{"formula": "MgWO₄", "sg": "I4₁/amd, no. 141", "xc": "ML-r²SCAN", "effective mass (holes) [mₑ]": 3}
{"formula": "Na₃Li₂TcSe₆", "sg": "C2/m, no. 12", "xc": "ML-r²SCAN", "effective mass (holes) [mₑ]": 1.2}
{"formula": "Ba₂HoGaSe₅", "sg": "Cmc2₁, no. 36", "xc": "ML-r²SCAN+rVV10", "effective mass (holes) [mₑ]": 1.0}
{"formula": "KSr₂MnH₆", "sg": "Fm3̄m, no. 225", "xc": "ML-r²SCAN", "effective mass (holes) [mₑ]": 22}
{"formula": "Zn(OH)2", "sg": "P212121", "xc": "ML-r²SCAN", "effective mass (holes) [mₑ]": 4}
{"formula": "ErLu2Ga3Ni3O12", "sg": "P-3m1", "xc": "ML-r²SCAN+U", "effective mass (holes) [mₑ]": 3}
{"formula": "Be₅Zn₂GeO₉", "sg": "P3̄m1, no. 164", "xc": "ML-r²SCAN", "effective mass (holes) [mₑ]": 2.2}
{"formula": "arsenopyrite-type RuSbS", "xc": "ML-r²SCAN", "effective mass (holes) [mₑ]": 0.9}
{"formula": "CsCaGaBr₆", "sg": "P3̄1c, no. 163", "xc": "ML-r²SCAN", "effective mass (holes) [mₑ]": 10}
{"formula": "AgV₂AuF₈", "sg": "P1̄, no. 2", "xc": "ML-r²SCAN+rVV10", "effective mass (holes) [mₑ]": 4}
{"formula": "C₂₀H₂₈Sn₄CuO₁₄", "sg": "P1̄, no. 2", "xc": "ML-r²SCAN+rVV10", "effective mass (holes) [mₑ]": 16}
{"formula": "Fr₂KRhF₆", "sg": "Fm3̄m, no. 225", "xc": "ML-r²SCAN", "effective mass (holes) [mₑ]": 33}
{"formula": "Ca₃Cd₃B₄S₆O₆", "sg": "C2/c, no. 15", "xc": "ML-r²SCAN", "effective mass (holes) [mₑ]": 2.2}
{"formula": "C6H5AgN2O2S", "sg": "P212121", "xc": "ML-r²SCAN+rVV10", "effective mass (holes) [mₑ]": 6}
{"formula": "Ag₂PbSnCl₆", "sg": "R3, no. 146", "xc": "ML-r²SCAN+rVV10", "effective mass (holes) [mₑ]": 2.2}
{"formula": "K₂HfCl₆", "sg": "P2₁/c, no. 14", "xc": "ML-r²SCAN+rVV10", "effective mass (holes) [mₑ]": 5}
{"formula": "K2Se2", "sg": "Pbam", "xc": "ML-r²SCAN+rVV10", "effective mass (holes) [mₑ]": 1.5}
{"formula": "KCu3O4", "sg": "P42/m", "xc": "ML-r²SCAN", "effective mass (holes) [mₑ]": 4}
{"formula": "K₂SrCdP₂", "sg": "Pmc2₁, no. 26", "xc": "ML-r²SCAN+rVV10", "effective mass (holes) [mₑ]": 0.8}
{"formula": "Ba2SrWO6", "sg": "P21/c", "xc": "ML-r²SCAN+U", "effective mass (holes) [mₑ]": 6}
{"formula": "ScGdO₂Br₂", "sg": "P4mm, no. 99", "xc": "ML-r²SCAN+rVV10", "effective mass (holes) [mₑ]": 1.4}
{"formula": "Li2GeTeO2", "sg": "Cmc21", "xc": "ML-r²SCAN", "effective mass (holes) [mₑ]": 1.1}
{"formula": "Ga2AlS3", "sg": "C2/m", "xc": "ML-r²SCAN+rVV10", "effective mass (holes) [mₑ]": 1.0}
{"formula": "Ca2NbMoO6", "sg": "C2/m", "xc": "ML-r²SCAN+U", "effective mass (holes) [mₑ]": 4}